# Properties predicted by machine learning for known or invented materials (not simulated directly)

## tetragonal AuMg$_2$Ni$_2$Sc$_5$ in P4/mbm
ML-r2SCAN results
bulk modulus: 76 GPa

## orthorhombic yttrium monotelluride (YTe) in Cmmm
ML-r²SCAN+rVV10 results
bulk modulus: 66 GPa

## tetragonal InNi$_4$Re$_3$Y$_2$ in P-4m2
ML-r2SCAN results
bulk modulus: 170 GPa

## GeHo3InIr3Ni3 in Im-3m, no. 229
ML-r2SCAN results
bulk modulus: 155 GPa

## trigonal MnNiO$_8$S$_2$ in P-3m1
ML-r²SCAN+U results
bulk modulus: 95 GPa

## tetragonal CuLaMgSn$_2$ in I-4m2
ML-r2SCAN results
bulk modulus: 65 GPa

## monoclinic GeO$_{24}$Sb$_2$Sn$_7$Tl$_2$ in P2$_1$/c
ML-r2SCAN results
bulk modulus: 190 GPa

## tetragonal Nb$_5$RhTa$_4$Ti$_2$W in I4/mmm
ML-r2SCAN results
bulk modulus: 187 GPa